Machine-learning estimates, not calculations

compound, theory, remark, result
RhF3 (10-14) covered by NbIr (101), ML-r2SCAN+rVV10, this method failed a lab check: work of separation, ideal work of separation (W_sep) 3.41 J m⁻²
Sr2PdO3 (001) covered by TiSe (10-10), ML-r2SCAN+rVV10, this method failed a lab check: work of separation, ideal work of separation (W_sep) 0.36 J m⁻²
AgScO2 (01-12) covered by SrGa4 (112), ML-r2SCAN+rVV10, this method failed a lab check: work of separation, ideal work of separation (W_sep) 1.1 J m⁻²
LiPd (10-11) covered by TaGe2 (10-11), ML-r2SCAN+rVV10, -, ideal work of separation (W_sep) 2.75 J m⁻²
Rb2HgO2 (110) covered by Ag3Sn (001), ML-r2SCAN+rVV10, this method failed a lab check: work of separation, ideal work of separation (W_sep) 0.62 J m⁻²
Ti3Al (10-10) covered by HfSi2 (010), ML-r2SCAN+rVV10, -, ideal work of separation (W_sep) 4.32 J m⁻²
P63/mmc Zr(0001) on Fm-3m NaI(110), ML-r2SCAN+rVV10, this method failed a lab check: work of separation, ideal work of separation (W_sep) 0.77 J m⁻²
RbYS2 (0001) covered by MoO3 (100), ML-r2SCAN+rVV10, -, ideal work of separation (W_sep) 0.52 J m⁻²
NbGa3 (112) covered by Nb3Ge (100), ML-r2SCAN+rVV10, -, ideal work of separation (W_sep) 3.53 J m⁻²
CsS (101) covered by InSb (110), ML-r2SCAN+rVV10, -, ideal work of separation (W_sep) 0.27 J m⁻²
MoC (10-10) covered by TbHg (110), ML-r2SCAN+rVV10, -, ideal work of separation (W_sep) 3.35 J m⁻²
La (001)/α-MoB-structured MoB (110), ML-r2SCAN+rVV10, "this method has passed no lab check, and failed one on pairs that react", separation work 2.78 J m⁻²
Bi3Se4 (0001) covered by Pt (111), ML-r2SCAN+rVV10, -, ideal work of separation (W_sep) 1.96 J m⁻²
CrO2 (110) covered by NdSe (100), ML-r2SCAN+rVV10, -, ideal work of separation (W_sep) 3.08 J m⁻²
PdHg (101) covered by Nb5Se4 (110), ML-r2SCAN+rVV10, -, ideal work of separation (W_sep) 1.21 J m⁻²
MgTiO3 (01-12) covered by polar orthorhombic ZrO2 (210), ML-r2SCAN+rVV10, -, ideal work of separation (W_sep) 1.87 J m⁻²
Sr2NBr (10-14) covered by LaCu2 (10-11), ML-r2SCAN+rVV10, this method failed a lab check: work of separation, ideal work of separation (W_sep) 1 J m⁻²
Hf (0001)/Si-terminated FeSi-structured CoSi (111), ML-r2SCAN+rVV10, "this method has passed no lab check, and failed one on pairs that react", separation work 4.57 J m⁻²
cubic ZrO2 (110) covered by ScB2 (10-11), ML-r2SCAN+rVV10, this method failed a lab check: work of separation, ideal work of separation (W_sep) 2.04 J m⁻²
PtTe2 (0001) covered by NiAl (111), ML-r2SCAN+rVV10, -, ideal work of separation (W_sep) 1.85 J m⁻²
TiSi (210) covered by Mg (10-10), ML-r2SCAN+rVV10, -, ideal work of separation (W_sep) 1.89 J m⁻²
Nb3Ge (100) covered by NbGa3 (001), ML-r2SCAN+rVV10, -, ideal work of separation (W_sep) 3.59 J m⁻²
SrGd2O4 (100) covered by MoSe2 (0001), ML-r2SCAN+rVV10, -, ideal work of separation (W_sep) 0.44 J m⁻²
BiCuS2 (001) covered by TiAlN2 (110) [rock salt (100)], ML-r2SCAN+rVV10, this method failed a lab check: work of separation, ideal work of separation (W_sep) 1.12 J m⁻²